compound	symmetry	case	theory	result
Sc$_{5}$As$_{2}$Se(112) slab	Pnma	-	an ML model of the study of adsorption in HSE06+D4 (starting from r2SCAN's structures)	HSE06+D4 adsorption energy of hydrogen -1.50 eV
Y3PtSn3	C2/m	(110) surface	ML-r2SCAN	H$_{2}$O adsorption energy using the regularized-restored SCAN (r²SCAN) functional -1.03 eV
Ca$_{2}$SnPb(20$\bar{2}$1) slab	P$\bar{6}$2m	-	ML-RPBE	energy of nitrogen adsorption with the revised Perdew–Burke–Ernzerhof (RPBE) functional 0.19 eV
ScVPd9Ru	I41/amd	(001) surface	ML-RPBE	energy of sulfur adsorption with the revised Perdew–Burke–Ernzerhof (RPBE) functional -1.53 eV
BaLuCuSe$_{3}$(210) slab	Pnma	-	an ML model of the study of adsorption in HSE06+D4 (starting from r2SCAN's structures)	HSE06+D4 adsorption energy of hydrogen 1.15 eV
Ho$_{2}$HfGe(10$\bar{1}$) slab	P2$_{1}$/m	-	ML-RPBE	energy of nitrogen adsorption with the revised Perdew–Burke–Ernzerhof (RPBE) functional -2.18 eV
Pd4FeSeP	P4/mmm	(001) surface	ML-RPBE	energy of hydrogen adsorption with the revised Perdew–Burke–Ernzerhof (RPBE) functional -0.08 eV
Cr5GeB2	I4/mcm	(112) surface	ML-r2SCAN	CO adsorption energy using the regularized-restored SCAN (r²SCAN) functional -2.51 eV
Hf$_{3}$Al$_{4}$C$_{6}$(10$\bar{1}$1) slab	R$\bar{3}$m	-	ML-RPBE	CO adsorption energy (RPBE) -1.38 eV
barium aluminum oxide(010) slab	P2$_{1}$2$_{1}$2$_{1}$	-	an ML model of the study of adsorption in HSE06 (starting from r2SCAN+rVV10's structures)	DFT-HSE06 adsorption energy of atomic oxygen 1.19 eV
V$_{2}$WRh$_{9}$(01$\bar{1}$5) slab	R$\bar{3}$m	-	ML-RPBE	energy of oxygen adsorption with the revised Perdew–Burke–Ernzerhof (RPBE) functional -0.87 eV
KRhNp$_{2}$S$_{4}$(023) slab	Cmcm	-	ML-RPBE	energy of nitrogen adsorption with the revised Perdew–Burke–Ernzerhof (RPBE) functional 0.36 eV
Mn$_{2}$V$_{10}$Sn$_{2}$Sb$_{4}$P(001) slab	P4/mmm	-	ML-r2SCAN	OH adsorption energy using the regularized-restored SCAN (r²SCAN) functional -0.49 eV
ErPtGa(210) slab	Pnma	-	ML-RPBE	energy of hydrogen adsorption with the revised Perdew–Burke–Ernzerhof (RPBE) functional -0.33 eV
AuPd$_{3}$(0001) slab	P6$_{3}$/mmc	-	an ML model of the study of adsorption in HSE06+D4 (starting from r2SCAN+rVV10's structures)	HSE06+D4 adsorption energy of oxygen 1.57 eV
Ba$_{3}$Ca$_{2}$Fe$_{10}$N$_{10}$(10$\bar{1}$1) slab	R$\bar{3}$	-	an ML model of the study of adsorption in HSE06+D4 (starting from r2SCAN's structures)	E$_{ads}$ of OH (HSE06+D4) -1.53 eV
Ti$_{3}$WRh$_{2}$(211) slab	P4/mmm	-	ML-RPBE	energy of chlorine adsorption with the revised Perdew–Burke–Ernzerhof (RPBE) functional -2.26 eV
NiBi$_{2}$(110) slab	I4/mcm	-	an ML model of the study of adsorption in HSE06+D4 (starting from r2SCAN's structures)	E$_{ads}$ of OH (HSE06+D4) 0.41 eV
CaCu$_{2}$Ni$_{2}$(112) slab	I4/mmm	-	ML-r2SCAN	OH adsorption energy using the regularized-restored SCAN (r²SCAN) functional -1.29 eV
Sc$_{6}$CoGa$_{2}$(20$\bar{2}$1) slab	P$\bar{6}$2m	-	ML-RPBE	energy of oxygen adsorption with the revised Perdew–Burke–Ernzerhof (RPBE) functional -3.43 eV
Y$_{4}$Co$_{3}$Ga$_{16}$(001) slab	P4/mmm	-	ML-BEEF-vdW, on RPBE's structures	BEEF-vdW oxygen adsorption energy E$_{ads}$ -1.21 eV
Y6P3Au3C2N2	Pm	(001) surface	ML-r2SCAN	adsorption energy E$_{ads}$ of N at the r2SCAN level 0.52 eV
Mg$_{3}$GeO$_{2}$(10$\bar{1}$0) slab	P6$_{3}$/mmc	-	ML-r2SCAN	H$_{2}$O adsorption energy using the regularized-restored SCAN (r²SCAN) functional -0.96 eV
Fe3SbAs2	P21/c	(010) surface	ML-RPBE	CO adsorption energy (RPBE) -1.25 eV
Ru$_{6}$Se(100) slab	Pnma	-	an ML model of the study of adsorption in HSE06 (starting from r2SCAN's structures)	DFT-HSE06 adsorption energy of atomic carbon 2.83 eV
La$_{3}$Mg$_{3}$Pd$_{2}$Au(11$\bar{2}$1) slab	P$\bar{6}$2m	-	ML-RPBE	energy of hydrogen adsorption with the revised Perdew–Burke–Ernzerhof (RPBE) functional -0.60 eV
Ti$_{2}$BSb$_{3}$(102) slab	P$\bar{4}$m2	-	ML-r2SCAN	COOH adsorption energy using the regularized-restored SCAN (r²SCAN) functional -1.70 eV
Mg$_{4}$TeSe$_{3}$(11$\bar{2}$0) slab	P3m1	-	ML-r2SCAN	adsorption energy E$_{ads}$ of S at the r2SCAN level 0.06 eV
Th$_{3}$Al$_{4}$Ni$_{15}$Ir$_{3}$(30$\bar{3}$2) slab	P$\bar{6}$2m	-	ML-r2SCAN	H$_{2}$O adsorption energy using the regularized-restored SCAN (r²SCAN) functional -0.88 eV
Y$_{6}$V$_{9}$Zn$_{2}$Pd$_{3}$(310) slab	Pm$\bar{3}$m	-	ML-RPBE	NH adsorption energy (RPBE) -1.74 eV
Ca$_{2}$MgGeN(112) slab	P4/mmm	-	ML-RPBE	energy of hydrogen adsorption with the revised Perdew–Burke–Ernzerhof (RPBE) functional -0.73 eV
BaCa$_{3}$O$_{4}$(001) slab	Cmmm	-	ML-r2SCAN	adsorption energy E$_{ads}$ of H at the r2SCAN level 0.48 eV